Estimates for ideal, clean interfaces

ML-predicted r²SCAN+rVV10 predicts that Pbam Ru5Si3(110) on R-3c Ni3C(10-14) has a work of separation of 4.35 J/m².
ML-predicted r²SCAN+rVV10 gives Fm-3m Ag(110) grown on P6₃/mmc MoS₂(0001) (remark: this method failed a lab check: work of separation) a work of separation of 0.84 J/m².
ML-predicted r²SCAN+rVV10 gives P63/mmc WB2(0001) on R-3m GaGeTe(0001) (remark: this method failed a lab check: work of separation) a work of separation of 1.37 J/m².
ML-predicted r²SCAN+rVV10 predicts that P6/mmm HfB₂(11-20) grown on I4/mcm Mo₂B(001) has a work of separation of 4.92 J/m².